Machine-learning estimates for known or invented materials

BiGa0.25Al0.75O3/NaSbO3 interface grown on LaGaO3(001) by an ML model of a dielectric-dependent hybrid + SOC (remark: this method failed a lab check) → valence-band edge of BiAl0.75Ga0.25O3 above that of NaSbO3 1.56 eV
orthorhombic SnBeN2 [C222_1, no. 20] by ML-r2SCANh (remark: without LO-TO splitting) → highest optical phonon frequency at Γ 828 cm⁻¹
YbTe8Pb3 [P-3m1] by ML-HSE → predicted energy band gap 0.00 eV
1L-InSe contacted by TaC (100) by ML-r2SCAN+rVV10 with HSE06 band edges (remark: this method failed a lab check) → electron injection barrier -0.01 eV
monoclinic In4Ho2Pb [P2/m, no. 10] by ML-HSE (remark: 4f levels left out) → predicted energy band gap 0.00 eV
orthorhombic Ni4Mn [Cmmm, no. 65] by ML-r2SCAN, quasi-harmonic to first order → r²SCAN orientation-averaged coefficient of linear thermal expansion at room temperature 11.4 ppm/K
monoclinic C16H14N4S2 [Pc, no. 7] by ML-r²SCAN → predicted energy band gap 2.79 eV
a-Nb0.47Ti0.34La0.19O2.14 by ML-r2SCAN+rVV10 (remark: a learned potential made the glass) → energy of formation ΔEf -3.20 eV/atom
tetragonal Al9Ni2Ba [P4_2/mmc, no. 131] by ML-r²SCAN → electron-phonon resistivity at 300 K 22.0 micro-ohm cm
1L-ZrNCl contacted by Re (0001) by ML-r2SCAN+rVV10 with HSE06 band edges (remark: this method failed a lab check) → electron injection barrier 0.08 eV
Mg2CuCdSe4 [I-42m], (102) surface by ML-r²SCAN → surface formation energy 0.46 J m-2
a-ZrO2 with a HfGa metal gate by ML-r²SCAN (remark: a learned potential made the glass) → unrelaxed W_sep 2.80 J m-2
monoclinic BaSnAs2O8 [C2/m, no. 12], (001) face, from the bulk band edges by ML-r²SCAN → ionization energy 4.84 eV
a-Hf0.71Ti0.24Si0.05O2 by ML-r²SCAN (remark: a learned potential made the glass) → static relative permittivity 19.9
monoclinic VO(PO4) (vanadyl phosphate) [C2, no. 5] by ML-r²SCAN → heat of formation -2.41 eV/atom
orthorhombic GaCuTiGe [Pmmm, no. 47] by ML-r²SCAN → average linear thermal expansivity at room temperature 14.3 ppm/K
triclinic Bi2Cu [P-1, no. 2] by ML-r²SCAN → electron-phonon resistivity at 300 K 40.3 micro-ohm cm
two-layer Sb2AsS2 by ML-r2SCAN+rVV10 (remark: this method failed a lab check) → interfacial work of separation 0.388 J m-2
monoclinic Cd2Cs12SiGeSb8 [P2_1, no. 4], (100) face, from the bulk band edges by ML-r2SCAN+rVV10 → ionization energy 2.18 eV
monoclinic LiAl(SO4)2 (lithium aluminum sulfate) [C2/m, no. 12], (100) face, from the bulk band edges by ML-HSE → ionization energy 10.60 eV
orthorhombic AuCa2Se [Cmcm, no. 63] by ML-r²SCAN → plasma frequency ωp 3.26 eV
hexagonal AlCr3N [P6_3/mmc, no. 194], (10-11) face by ML-r²SCAN → surface formation energy 1.97 J m-2
a-Ti0.55Mg0.18Si0.18Ca0.09O1.73 by ML-r2SCAN+rVV10 (remark: a learned potential made the glass) → elastic modulus 105 GPa
InGaP2 [P-4m2], Cr on Ga's site, in the growth that favours it most by ML-r2SCAN with HSE06 band edges (remark: further charges may be stable) → formation energy for EF in the middle of the band gap 1.26 eV
monolayer arsenene on Zr(0001) by ML-r2SCAN+rVV10 → unrelaxed work of adhesion 4.05 J m-2
triclinic Ga6Al3Zr2B15 [P-1, no. 2], (001) face by ML-r²SCAN → electron work function 4.47 eV
cubic H4Be3As3O12Cl [P-43n, no. 218] by ML-r²SCAN → electron effective mass m* 0.58 m_0
SnTe [Pnma], Cr on Sn's site by ML-r2SCAN+rVV10 with HSE06 band edges (remark: further charges may be stable) → ε(0/-) − Ev 0.29 eV
orthorhombic Ga6CuRh5 [Pmmn, no. 59], (010) face by ML-r2SCAN+rVV10 → electron work function 4.86 eV
a-Al0.68Si0.19P0.13O1.725 by ML-r2SCAN+rVV10 (remark: a learned potential made the glass) → gravimetric density 2.81 g/cm3
Fm-3m CdF2(110) on R-3m AgInO2(01-12) by ML-r2SCAN+rVV10 with HSE06 band edges → valence-band edge of CdF2 above that of AgInO2 -3.23 eV
tetragonal Ca3Cs4H10 [I4/mmm, no. 139] by ML-r²SCAN → clamped-ion dielectric permittivity ε(∞) 3.07